# Values estimated by a neural network (not first-principles results)

Cu vacancy in BaCu2O2 (space group I41/amd) was studied in ML-HSE06 hybrid DFT (remark: further charges may be stable), where its trap level E_t − E_v (0/1−) equals 0.32 eV.

Nb3Mn7CoAl (space group P3m1, #156) was studied in ML-r2SCAN meta-GGA, where its ħω_p equals 1.27 eV.

Within ML-r2SCAN meta-GGA, a dilute Ge solute in palladium (space group Fm-3m, #225) is found to have a solution energy relative to the elemental solute of -1.45 eV.

Rb2KAt3 (space group P-3m1, #164) was studied in ML-r2SCAN meta-GGA, where its E_form equals -1.51 eV per atom.

Within ML-HSE06 hybrid DFT, boric oxide (110) (space group Cmc21, #36) (from the bulk band edges) is found to have an ionization energy of 9.05 eV.

Within an ML model of a dielectric-dependent hybrid + SOC, the Ba0.5Pb0.5HfO3/PbHf0.5Sn0.5O3 heterojunction on BiLuO3(001) (remark: this method failed a lab check) is found to have an E_v(Ba0.5Pb0.5HfO3) - E_v(PbHf0.5Sn0.5O3) of -0.09 eV.

An oxygen-on-phosphorus substitution in copper diphosphide (space group P21/c, #14) was studied in ML-HSE06 hybrid DFT (remark: further charges may be stable), where its trap level E_t − E_v (0/1−) equals 0.83 eV.

Fm-3m TaC(100) on F-43m BN(110) was studied in ML-r2SCAN+rVV10 with HSE06 band edges (remark: this method failed a lab check), where its E_c − E_F at the interface equals 2.47 eV.

Within ML-r2SCAN+rVV10, In(101) on MoO2(−101) (tugarinovite structure) (remark: this method failed a lab check) is found to have a work of separation of 0.67 J m⁻².

Within ML-r2SCAN with HSE06 band edges, WRh3 on ZnS(001) (remark: this method failed a lab check) is found to have an E_c − E_F at the interface of 1.30 eV.

ScB12 on InP(001) was studied in ML-r2SCAN with HSE06 band edges (remark: this method failed a lab check), where its E_c − E_F at the interface equals 0.13 eV.

BaTi12Tc10P2 (space group P212121, #19) was studied in ML-r2SCAN meta-GGA, where its shear modulus of elasticity equals 60 GPa.

monolayer SnS on Zn(10-10) was studied in ML-r2SCAN+rVV10, where its work per unit area to rigidly separate the interface equals 0.52 J m⁻².

SrSc8Si9 (100) (space group Cmcm, #63) was studied in ML-r2SCAN meta-GGA, where its surface formation energy equals 1.13 J m⁻².

Within ML-r2SCAN+U, MnMoSeO6 (space group P21212) is found to have an effective mass of electrons of 2.9 m₀.

the a-HfSiO4–Pt3Hf interface was studied in ML-r2SCAN meta-GGA (remark: a learned potential made the glass), where its unrelaxed W_ad equals 1.22 J m⁻².

TlScP2S6 (space group P21, #4) was studied in ML-r2SCAN+rVV10, where its m_h equals 1.52 m₀.

P-6m2 InSe(0001) on P31c Ge3N4(10-10) was studied in ML-r2SCAN+rVV10 (remark: this method failed a lab check), where its work of separation equals 0.50 J m⁻².

Within ML-r2SCAN+rVV10, amorphous 43.9Nb2O5–36BaO–20.1SiO2 (mol%) (remark: a learned potential made the glass) is found to have an energy of formation ΔE_f of -3.02 eV per atom.

Within ML-r2SCAN meta-GGA, TiB3O6 (0001) (space group P63/m, #176) is found to have an ionization energy of 4.24 eV.

Within ML-r2SCAN+rVV10 with HSE06 band edges, a fluorine-on-selenium substitution in magnesium selenide (space group P63mc, #186) (remark: further charges may be stable) is found to have a trap level E_t − E_v (1+/0) of 2.95 eV.

Cs2TeCl2F4 (space group P-1, #2) was studied in ML-r2SCAN meta-GGA, where its E_form equals -2.29 eV per atom.

Ca2ScVIn3SbO13 (space group P212121, #19) was studied in ML-r2SCAN, quasi-harmonic to first order, where its α_V/3 at 300 K (r2SCAN) equals 8.2 ×10⁻⁶ K⁻¹.

Within ML-r2SCAN+rVV10, a CoAl (110)/NaCl (110) stack (remark: this method failed a lab check) is found to have a work of separation of 0.47 J m⁻².